None of the values below was calculated or measured; each is a machine-learned estimate of what the named method would yield. Some random noise has been added.

With the surrogate r2SCAN+rVV10 functional, the work of separation (relaxed, with the impurity staying on whichever surface gives the lower energy) for a layer of Sb(0001) on a substrate of rutile-type TiO$_{2}$(110) with O at 0.67 monolayer coverage sandwiched between them (remark: this method failed a lab check: a work of adhesion's change between two substrates) works out to 0.91 J/m2.
The surrogate hybrid DFT (HSE06) data give the E_bind (neutral defects, > 0 is attractive) for a nearest-neighbor V_{Mo}–Re_{Mo} pair in 2H-MoS2 (P63/mmc, #194) as 0.2 eV.
With surrogate r2SCAN+rVV10, the work of adhesion (energy per area to part the interface into relaxed surfaces, leaving the impurity where the energy is lower) for the TiAl(101)/Ti-ended Ti$_{5}$Si$_{3}$(10$\bar{1}$1) interface after the addition of H at a dose of 6.6e14 cm^-2 (remark: this method has passed no lab check, and failed one on pairs that react) is 2.94 J/m2.
The predicted binding energy (positive if they attract) (between neutral defects) for a vacant hafnium site neighboring niobium at the hafnium position in monoclinic hafnium oxide (P2_1/c), using surrogate hybrid DFT (HSE06), is 4.6 eV.
We consider Mg on the Si sublattice at the interface between CrGe (FeSi type) and Si(111) (remark: an idealized interface), for which the surrogate DFT (r2SCAN) solute segregation energy (energy with the dopant at its preferred interface site less that with it in the semiconductor) is -3.3 eV.
The predicted binding energy (positive if they attract) (between neutral defects) for Li on Sn's site next to interstitial W in alpha-SnO (P4/nmm), using surrogate hybrid DFT (HSE06), is 1.2 eV.
Modelling interstitial O at an interface site in the Yb$_{3}$Si$_{5}$/SiGe(100) stack (remark: an idealized interface) with surrogate DFT (r2SCAN), one finds that the segregation energy per atom (most stable interface position minus a position inside the semiconductor) is about -1.8 eV.
The surrogate r2SCAN+rVV10 functional places the relaxed work of separation for TaN-ended Ta$_{2}$N(11$\bar{2}$1) coated with TiAl(101), with O at a dose of 1.1e15 cm^-2 at the boundary (remark: this method has passed no lab check, and failed one on pairs that react) at about 2.2 J/m2.
The cluster binding energy (isolated neutral vacancy and dopants minus the neutral cluster) obtained with surrogate hybrid DFT (HSE06) for a complex of one vacancy and three Bi and one Ga on adjoining lattice sites in diamond-cubic Ge (No. 227) is 5.5 eV.
With surrogate hybrid DFT (HSE06), the binding energy E_b for neutral pair from neutral constituents (energy released on pairing) for the As–vacancy complex (AsF–VF) in cubic CaF2 is 3.3 eV.
For reference, the surrogate hybrid DFT (HSE06) complex binding energy (neutral defects, positive means attraction) for Zr on Si's site next to interstitial F in diamond cubic Si (Fd-3m) is about 1.22 eV.
The surrogate hybrid DFT (HSE06) prediction for the total cluster binding energy of the vacancy-dopant cluster Sb3SV in diamond-cubic germanium (Fd$\bar{3}$m) (remark: all defects neutral) is 6.6 eV.
The table lists the surrogate hybrid DFT (HSE06) pairing energy for neutral defects (positive if bound) for the Nb_i–W_Ge pair in α-germanium as about 2.1 eV.
Turning to the Br–Ag complex (Br<sub>O</sub>–Ag<sub>i</sub>) in InGaZnO<sub>4</sub> (P2/m, ordered mixed crystal), the surrogate hybrid DFT (HSE06) pair binding energy (neutral defects, positive if bound) amounts to -0.1 eV.
Surrogate DFT (r2SCAN) predicts the work of separation after relaxation for the Pt(111)-on-La-ended La$_{2}$SiO$_{5}$(010) interface carrying O at 3.2 atoms per nm² (remark: not checked against measurements) to be 0.9 J/m2.
With surrogate hybrid DFT (HSE06), the complex binding energy (neutral defects, isolated defects minus complex) for Be on Si's site next to O on Ge's site in zinc-blende SiGe (F-43m, an ordered alloy) is 1.7 eV.
Our surrogate DFT (r2SCAN) estimate of the separation energy per unit area (after relaxation, impurity kept on the side that minimizes the energy) for the Sn(100)/MoN(0001) interface after the addition of 1.08 ML of Si (remark: not checked against measurements) is 0.9 J/m2.
[surrogate r2SCAN+rVV10] The relaxed separation work for Cu(111) on NiSi(011) with Cl at an areal density of 6.0 nm^-2 between them (remark: this method has passed no lab check, and failed one on pairs that react) is 0.3 J/m2.
